NiCrLiGe₃O₉ (space group R-3) was studied in ML-r2SCAN+U and HSE06, where its electronic permittivity equals 3.65.
Ga₂CaSe₄ (space group I-4) was studied in ML-r2SCAN, where its electronic permittivity by r2SCAN equals 5.76.
Y3MoO7 (space group C2221) was studied in ML-HSE06, where its electronic permittivity equals 4.46.
Within ML-HSE06, Ca8Mg8Sn15PdO48 (space group P-1) is found to have an electronic permittivity of 3.53.
Within ML-HSEsol, W₃Ba₄S₇ (space group Fm-3m) is found to have an electronic permittivity of 6.63.
Within ML-HSE06, In₃Mg₄B₃SeO₁₂ (space group P2₁/c) is found to have an electronic permittivity of 3.48.
Within ML-r2SCAN, Mn₂Ba₃Rb₂H₁₂ (space group R-3m) is found to have an electronic permittivity by r2SCAN of 4.09.
Within ML-r2SCAN, GaAs3(PO4)6 (space group R3) is found to have an electronic permittivity of 2.94.
Within ML-r2SCAN and r2SCAN+rVV10, CeHCl₂ (space group P6₃/mmc) is found to have an electronic permittivity of 3.69.
KH₃P₂O₆ (space group P-1) was studied in ML-r2SCAN, where its electronic permittivity equals 2.33.
Within ML-r2SCAN, W3TeS5 (space group P321) is found to have an electronic permittivity by r2SCAN of 11.2.
VMg₃₀CuO₃₂ (space group Pmmm) was studied in ML-r2SCAN+U and HSE06, where its electronic permittivity equals 3.14.
Within ML-HSE06, SnLi₆Na₂O₆ (space group P2₁2₁2) is found to have an electronic permittivity of 2.83.
Within ML-r2SCAN, CsK2NbO4 (space group P2/c) is found to have an electronic permittivity by r2SCAN of 2.82.
Within ML-r2SCAN+U and PBEsol+U, Pt₂Cu₄Mn₃MgO₁₃ (space group C2/m) is found to have an electronic permittivity of 9.7.
Within ML-HSE06, Li₂Na₃KSi₆O₁₅ (space group C2/m) is found to have an electronic permittivity of 2.27.